Rough figures, taken from calculations and perturbed at random

When Ga on Si's site next to interstitial Co in diamond cubic Si in Fd-3m is calculated with approximate hybrid DFT (HSE06), the binding energy (positive if they attract) (Fermi level at the valence band's top) is 0.57 eV.
When a gallium–phosphorus divacancy in GaP is calculated with approximate hybrid DFT (HSE06) (remark: the host may rearrange around v_Ga–v_P(-4); v_Ga can rearrange into a lower defect; v_P can rearrange into a lower defect), the binding energy (positive if they attract) (v_Ga(-3) + v_P(-1) → v_Ga–v_P(-4)) is 0.36 eV.
We ran approximate hybrid DFT (HSE06) on a defect pair of calcium substituting for zirconium and titanium substituting for zirconium in monoclinic ZrO₂ (remark: the host may rearrange around Ca_Zr–Ti_Zr(0); the host may rearrange around Ca_Zr(0)) and found that its binding energy (positive if they attract) (Ca_Zr(0) + Ti_Zr(0) → Ca_Zr–Ti_Zr(0)) is 0.65 eV.
When a defect pair of lithium substituting for zinc and hydrogen in an interstitial position in ZnO is calculated with approximate hybrid DFT (HSE06) (remark: a level of Li_Zn(0) may be missing; Li_Zn probably holds its hole too weakly here), the binding energy (positive if they attract) (Fermi level at the valence band's top) is 0.94 eV.